V$_{2}$Te$_{3}$ (space group C2/m), neutral Te vacancy, Te-rich by ML-r2SCAN+rVV10 → unrelaxed E$_{form}$ 2.4 eV
CaNi$_{2}$As$_{2}$ (space group I4/mmm), neutral Ca vacancy, Ca-rich by ML-DFT-r2SCAN → unrelaxed E$_{form}$ 3.3 eV